Sc10Ti2In2Sn3Pt23 (No. 123)
functional: ML-r²SCAN
plasma frequency: 3.2 eV

Rh(111)/Ca-terminated orthorhombic perovskite-type CaZrO3(010)
functional: ML-r²SCAN+rVV10 with HSE06 band edges
electron barrier: 2.4 eV

TiNb(AsS4)3 (No. 161), neutral point defect v_S, in the sulfur-rich limit
functional: ML-HSE06
defect formation energy: 0.4 eV

Mg2PtSn2(001) surface (No. 12)
functional: ML-RPBE
adsorption energy of CO by RPBE: -0.4 eV

Pt4Au5P(100) surface (No. 12)
functional: ML-r²SCAN+D4
work function: 5.3 eV

Na3CdScO(110) surface (No. 63)
functional: ML-r²SCAN+rVV10
work function: 2.7 eV

Mg2NbSi (No. 194), Mg_Si–Si_Mg double antisite, charge: 0
functional: ML-r²SCAN
energy to exchange two nearby atoms: 1.4 eV

ZrGaGe (No. 63)
functional: ML-PBE0
estimated band gap: 0.1 eV